ML estimates (not calculations).

Task: estimate the ML-r²SCAN+rVV10 result for CrBr2F [C2/m].
Answer: shear modulus of elasticity 16.0 GPa

Q: What does ML-DFT-r2SCAN give for YZrCr2GeAs3 [Pmm2]?
A: The shear modulus of elasticity is 60 GPa.

Q: What does ML-r²SCAN+rVV10 give for non-crystalline Si21.4B15.2Al4.5O31.8N27.1 (remark: a learned potential made the glass)?
A: The ρ is 2.45 g/cc.

Q: What does ML-DFT-r2SCAN give for ZnInAsS [R3m]?
A: The electronic contribution to the dielectric constant from r2SCAN is 8.4.

Q: What does ML-r²SCAN+rVV10 give for the NaI(100)/MgS(100) interface, lattice match 2 (remark: this method failed a lab check)?
A: The interface separation energy is 0.26 J m⁻².

Q: What does ML-DFT-r2SCAN give for the Ba4Sr4Zr7MnO24 (100) surface [Pm-3m]?
A: The IP is 4.37 eV.

Q: What does ML-DFT-r2SCAN give for the MoCoIr2 (111) surface [Amm2]?
A: The surface energy per unit area is 2.71 J m⁻².

Task: estimate the ML-DFT-HSE06 result for Rb3YSb2 [Ibam].
Answer: predicted bandgap 1.45 eV